| Formula | Symmetry | System | Functional | Result |
|---|---|---|---|---|
| Ge38Si14Te17Se31 glass (at.%) | - | - | an ML model of a learned potential | mass density (ρ) 4.4 g/cm^3 |
| ScGaO3 | P3 | - | ML-r2SCAN | B_0 196 GPa |
| trigonal InSnSb | P3m1 | In–Sb antisite pair, charge: 0 | ML-r2SCAN | close anti-site pair energy 0.3 eV |
| tetragonal Zn2In12Bi21As2 | P-42m | - | ML-r²SCAN+rVV10 | Drude plasma frequency 2.9 eV |